Rough figures, taken from calculations and perturbed at random

Q: What does approximate DFT-r2SCAN give for Coᵢ diffusion in cubic ZnSe [F-43m] (zinc-blende, 1+ charge state, unpaired electrons: 2)?
A: The three-dimensional migration energy is 0.53 eV.

Task: estimate the approximate DFT-HSE06 result for the Ti_Al-S_N complex in wurtzite AlN [P6₃mc].
Answer: charge-state transition level (+2/+1) referenced to the VBM 2.4 eV

Task: estimate the approximate DFT-r2SCAN result for Si migration by the interstitial mechanism in SnO2 [P42/mnm] (rutile, charge +4) (remark: In r2SCAN a form with the displaced host atom further from the guest, or the host further rearranged, lies up to 0.2 eV below the lowest compact form).
Answer: migration barrier along [0 0 1] 0.73 eV

Task: estimate the approximate DFT-HSE06 result for the Va_Al-C_As complex in B3 AlAs (remark: C_As–v_Al(0) can rearrange into a lower defect; C_As–v_Al can rearrange into a lower defect).
Answer: charge-state transition level (0/-1) referenced to the VBM 0.37 eV

Task: estimate the approximate DFT-HSE06 result for Ga on Al's site next to a vacancy of Al in θ-Al2O3 [C2/m].
Answer: association energy (neutral defects, energy released on pairing) 0.12 eV

Task: estimate the approximate DFT-HSE06 result for interstitial vanadium diffusion in orthorhombic HfO₂ [Pca2₁] (polar orthorhombic, 2+ charge state, unpaired electrons: 3) (remark: r2SCAN's barrier changed by +0.32 eV from the smaller supercell to the larger, so it may not be converged in the cell's size).
Answer: migration barrier along [0 0 1] 3.09 eV

Q: What does approximate DFT-HSE06 give for Coᵢ diffusion in tetragonal ZrSiO₄ [I4₁/amd] (zircon-type, 3+ charge state) (remark: At the highest saddle the closed shell isn't the lowest electronic state; If the spin changes on the way, to 4 unpaired electrons, the barrier in r2SCAN could be as low as 1.07 eV; If the spin changes on the way, to 4 unpaired electrons, the barrier in HSE06 could be as low as 0.86 eV; If the spin changes on the way, to 2 unpaired electrons, the barrier in r2SCAN in the smaller cell could be as low as 1.23 eV)?
A: The migration barrier along [0 0 1] is 1.76 eV.

Task: estimate the approximate DFT-HSE06 result for the Va_Ga-Zn_Ga complex in wurtzite GaN (remark: Zn_Ga–v_Ga can rearrange into a lower defect).
Answer: association energy ((Zn_Ga–Va_Ga)⁻³ formed from Zn_Ga⁻¹ + Va_Ga⁻², energy released on pairing) -1.14 eV

Task: estimate the approximate DFT-HSE06 result for the Oᵢ-Cl_O complex in m-ZrO₂ (remark: Cl_O–O_i(+5) has rearranged away from the named sites; the host may rearrange around Cl_O–O_i(+5); Cl_O–O_i(+5) may not be converged; the host may rearrange around Cl_O(+3)).
Answer: association energy ((Cl_O–Oᵢ)⁺⁵ formed from Cl_O⁺³ + Oᵢ⁺², energy released on pairing) 0.11 eV

Task: estimate the approximate DFT-HSE06 result for the Hᵢ-N_P complex in zinc-blende InP.
Answer: association energy ((N_P–Hᵢ)⁺¹ formed from N_P⁰ + Hᵢ⁺¹, energy released on pairing) 0.96 eV

Q: What does approximate DFT-r2SCAN give for Va_Zr-mediated Si_Zr diffusion in cubic ZrN [Fm-3m] (rock-salt) (remark: The lowest form has the vacancy as far from the guest as the definition allows, so they may repel, and be kept together only by the definition)?
A: The three-dimensional migration energy is 2.43 eV.

Task: estimate the approximate DFT-HSE06 result for F on O's site next to N on O's site in rutile GeO2 [P42/mnm].
Answer: association energy ((F_O–N_O)⁺¹ formed from F_O⁺¹ + N_O⁰, energy released on pairing) 0.13 eV

Task: estimate the approximate DFT-HSE06 result for N_O in bixbyite In₂O₃.
Answer: charge-state transition level (+2/0) referenced to the VBM 1.61 eV

Task: estimate the approximate DFT-HSE06 result for the N_As-Mg_Ga complex in zinc-blende GaAs [F-43m].
Answer: association energy (Fermi energy at the conduction band edge, energy released on pairing) 0.28 eV

Q: What does approximate DFT-r2SCAN give for Cᵢ diffusion in cubic Y₂O₃ [Ia-3] (bixbyite, 2- charge state)?
A: The migration barrier along [0 1 0] is 1.95 eV.

Task: estimate the approximate DFT-r2SCAN result for Va_Zn-mediated Na_Zn diffusion in cubic ZnTe [F-43m] (zinc-blende, 3- charge state) (remark: The guest and the vacancy have formal charges of one sign, so they may repel, and be kept together only by the definition; In r2SCAN a form with the empty site further from the guest, or the host further rearranged, lies up to 0.2 eV below the lowest compact form).
Answer: three-dimensional migration energy 1.22 eV

Task: estimate the approximate DFT-HSE06 result for the Va_Si-As_Si complex in Si-I (remark: the host may rearrange around v_Si(-2)).
Answer: association energy ((As_Si–Va_Si)⁻¹ formed from As_Si⁺¹ + Va_Si⁻², energy released on pairing) 1.16 eV

Task: estimate the approximate DFT-HSE06 result for the C_Si-Al_Si complex in alpha-quartz SiO₂ [P3₂21].
Answer: association energy ((Al_Si–C_Si)⁻¹ formed from Al_Si⁻¹ + C_Si⁰, energy released on pairing) 1.03 eV

Task: estimate the approximate DFT-HSE06 result for the C_N-Al_B complex in h-BN.
Answer: charge-state transition level (0/-1) referenced to the VBM 2.34 eV

Task: estimate the approximate DFT-HSE06 result for Cl on O's site next to interstitial H in β-Ga2O3 [C2/m].
Answer: association energy (neutral defects, energy released on pairing) -0.31 eV

Q: What does approximate DFT-r2SCAN give for Va_Ti-mediated Mg_Ti diffusion in tetragonal TiO₂ [P4₂/mnm] (rutile, 6- charge state) (remark: 1 of the search's elastic bands or relaxations gave no result, which could hide a lower path; The guest and the vacancy have formal charges of one sign, so they may repel, and be kept together only by the definition)?
A: The three-dimensional migration energy is 1.42 eV.

Q: What does approximate DFT-r2SCAN give for Cl migration by the interstitial mechanism in SrTiO3 [I4/mcm] (tetragonal, charge -1)?
A: The three-dimensional migration energy is 1.94 eV.

Task: estimate the approximate DFT-HSE06 result for the Sc_Hf-Mg_Hf complex in monoclinic ordered Hf₀.₅Zr₀.₅O₂ [Pc] (an ordered alloy).
Answer: association energy ((Mg_Hf–Sc_Hf)⁻³ formed from Mg_Hf⁻² + Sc_Hf⁻¹, energy released on pairing) 0.01 eV

Task: estimate the approximate DFT-HSE06 result for the Va_Be-B_Be complex in α-BeO (remark: some electrons of B_Be–v_Be(-5) may be the host's own; B_Be–v_Be(-5) may not be converged).
Answer: charge-state transition level (-3/-5) referenced to the VBM 9.54 eV

Q: What does approximate DFT-HSE06 give for the Va_O-Va_O complex in orthorhombic Si₂N₂O [Cmc2₁] (remark: v_O–v_O(+4) may not be converged)?
A: The charge-state transition level (+4/+2) referenced to the VBM is -0.18 eV.

Q: What does approximate DFT-HSE06 give for the Cu_Zn-Al_Zn complex in wurtzite ZnO [P6₃mc]?
A: The association energy (neutral defects, energy released on pairing) is 0.42 eV.

Q: What does approximate DFT-HSE06 give for Hᵢ diffusion in cubic ordered Si₀.₅Ge₀.₅ [F-43m] (ordered zinc-blende, 1- charge state)?
A: The three-dimensional migration energy is 0.46 eV.

Q: What does approximate DFT-HSE06 give for Mg on C's site in C [Fd-3m]?
A: The charge-state transition level (-1/-2) referenced to the VBM is 3.03 eV.

Q: What does approximate DFT-HSE06 give for the Va_Mo-C_S complex in molybdenite (MoS₂) [P6₃/mmc] (remark: C_S–v_Mo can rearrange into a lower defect)?
A: The charge-state transition level (0/-1) referenced to the VBM is 0.95 eV.

Q: What does approximate DFT-r2SCAN give for Taᵢ diffusion in tetragonal ordered In₀.₅Ga₀.₅As [P-4m2] (ordered zinc-blende, 2+ charge state, unpaired electrons: 1) (remark: The search reached its limit of time before it had tried every likely hop, so a lower path is likelier than usual)?
A: The ΔE_m for migration in the (0 0 1) plane is 0.78 eV.

Q: What does approximate DFT-HSE06 give for the Cl_Te-Ag_Cd complex in cubic CdTe?
A: The association energy (neutral defects, energy released on pairing) is 1.95 eV.

Q: What does approximate DFT-HSE06 give for C on Si's site next to interstitial O in 4H-SiC [P63mc] (remark: C_Si–O_i(+3) can rearrange into a lower defect; the host may rearrange around C_Si–O_i(+3); C_Si–O_i can rearrange into a lower defect)?
A: The association energy (Fermi energy at the valence band edge, energy released on pairing) is 2.27 eV.